Estimates from a network trained on simulations for real and hypothetical materials (not simulated directly)

crystal	symmetry	theory	density of states at the Fermi energy [per eV per atom]
NiIrSi	Pnma	ML-r2SCAN	0.607